# Approximate values from a learned model for known or invented materials (not first-principles results)

When Y6Pt2Ni [No. 71] is calculated with ML-r2SCAN, the interband ε2 (0.5 eV) is 66.
When Ca4SnTa3P8 [No. 166] is calculated with ML-r2SCAN, the interband ε2 (0.5 eV) is 21.4.
When Ba10MgAl12Zn4 [No. 143] is calculated with ML-r2SCAN, the interband ε2 (0.5 eV) is 43.5.
When Y2InCu2 [Cmmm] is calculated with ML-r2SCAN, the interband ε2 (0.5 eV) is 56.
When BaSr3Mg18Pd2 [P4mm] is calculated with ML-r2SCAN, the interband ε2 (0.5 eV) is 121.
We ran ML-r2SCAN on ScTaP [No. 139] and found that its interband ε2 (0.5 eV) is 42.0.
We ran ML-r2SCAN on Ba2Zn6Ni3 [P-62m] and found that its interband ε2 (0.5 eV) is 75.
When Ti3Ni4Mo4Ir [P4/nmm] is calculated with ML-r2SCAN, the interband ε2 (0.5 eV) is 72.